Formula; Method; Remark; Electron barrier [eV]
monolayer ZrNCl on Cu(100); ML-r2SCAN+rVV10 with HSE06 band edges; this method failed a lab check; 0.12
monolayer HfS2 on Mg(10-10); ML-r2SCAN+rVV10 with HSE06 band edges; this method failed a lab check; 0.25